Surrogate-model predictions

* 4H-SiC, C$_\text{i}$–Ni$_\text{i}$ complex: ML-predicted DFT-HSE06 (remark: shallow levels aren't counted) charge-state transition level (0/-) under the CBM 0.59 eV